Estimated by a model fitted to DFT

Compound	Space group	System	Theory	Remark	Result
α-aluminium oxide	-	tungsten substitutional on aluminum paired with a sulfur substitutional on oxygen	ML-HSE06	shallow levels aren't counted	transition level ε(3+/5+) measured down from the CBM 7.66 eV
AlN (aluminum nitride)	-	sodium interstitial paired with a germanium substitutional on aluminum	estimated HSE06	shallow levels aren't counted	transition level ε(−/0) measured down from the CBM 0.18 eV
Si (silicon)	-	manganese interstitial paired with substitutional selenium	ML-estimated HSE06	shallow levels aren't counted	transition level ε(0/+) measured down from the CBM 0.09 eV
4H-silicon carbide	P63mc	iron substitutional on silicon paired with an aluminum substitutional on silicon	ML-estimated HSE06	shallow levels aren't counted	transition level ε(−/0) measured down from the CBM 2.34 eV